# Surrogate-model predictions for possibly hypothetical materials (not first-principles results)

ML-r2SCAN run on trigonal In2Au4Zn9 in P-3m1 finished: absorption of a small sphere in water (700 to 1350 nm) = 2.31 μm²/μm³
ML-r2SCAN run on tetragonal PdNiAgSn2 in P4/nmm finished: absorption of a small sphere in water (400 to 700 nm) = 18.6 μm²/μm³
ML-r2SCAN run on BaGeN2 in Pnma finished: distance to the next conduction band = 0.18 eV
ML-r2SCAN run on tetragonal La2Ni4MgGe3 in P-4m2 finished: wavelength (dip in reflectance) = 470 nm
ML-r2SCAN run on hexagonal SrCu2Ag3 in P6/mmm finished: daylight through a 10 nm film = 52.1 %
ML-r2SCAN run on monoclinic Ni2AuGa in P21/m finished: width of hyperbolic range = 0.000 eV
ML-r2SCAN+U run on monoclinic Al2SiO5 in C2/c finished: vibrational free energy (200 K) = 94.8 meV/atom
ML-r2SCAN run on tetragonal Ca3Y2Sc2Zn12In3 in I-4m2 finished: elastic constant (C12) = 39 GPa
ML-r2SCAN run on trigonal HfInCoAg2O6 in P3 finished: lead of parallel spins over the best other order = -2 meV per magnetic atom
ML-r2SCAN run on orthorhombic MgPd6Cu5 in Immm finished: colour CIELAB (L*) = 81.8
ML-r2SCAN run on trigonal ZrNbAlGaAg2 in P-31m finished: width of hyperbolic range = 0.000 eV
ML-r2SCAN run on rhombohedral Li4Mg2TiZr3N8 in R-3m, neutral V_N finished: change of the net moment by a vacancy = 0.001 μB